These calculated values have been blurred a little, so none is exact

[approximate HSE06] zinc-blende aluminum arsenide, interstitial phosphorus (P_i) diffusion, q=-1: migration energy (Em) for three-dimensional transport = 1.13 eV